# Values estimated by a neural network for materials that may not exist

crystal	symmetry	theory	V/N [Å3/atom]
Zr4O3	I-43d	ML-r²SCAN+rVV10	13.9
LaSi5	Pmma	ML-r²SCAN+rVV10	20.1
CaLaGaSnO6	Pc	ML-r²SCAN+U	12.2
CaSc3Al9O19	P63/mmc	ML-DFT-r2SCAN	10.17
ThNi4Tm	F-43m	ML-DFT-r2SCAN	15.3
NaLi2InCl6	P1	ML-r²SCAN+rVV10	21.7
MgZn8In2	C2/m	ML-DFT-r2SCAN	17.6
Al4Mo5WN12	P3m1	ML-DFT-r2SCAN	9.63
Bi2CaMnS4Br2	C2/m	ML-DFT-r2SCAN	25.9
Zn2ThPt3	P6/mmm	ML-DFT-r2SCAN	17.8
LaGe4In	F-43m	ML-DFT-r2SCAN	23.8
Ca24Zr3RuO32	Pm-3m	ML-PBE0	14.2
BaBiBS4	P-1	ML-DFT-r2SCAN	25.5
YHf2F11	C2/c	ML-DFT-r2SCAN	13.9
K2Ta2MoWO12	C2	ML-DFT-HSE06	15.0
Ta2CrSe6S3	P21/m	ML-r²SCAN+D4	21.4